Machine-learning estimates, not calculations

## P63/mmc Be(0001) on I4/mmm TiH2(112)
ML-r2SCAN+rVV10 results
work of separation W_sep: 2.5 J/m²